compound, space group, method, remark, result
InxAl1−xAs (x = 0.3125)–ZnxMg1−xSe (x = 0.25) heterointerface on InP(001), -, ML-HSE06+SOC, this method failed a lab check, conduction band offset (Zn0.25Mg0.75Se relative to In0.3125Al0.6875As) -0.01 eV
V2MgN3 (11-20), P63/mcm, ML-DFT-r2SCAN, -, work function 3.84 eV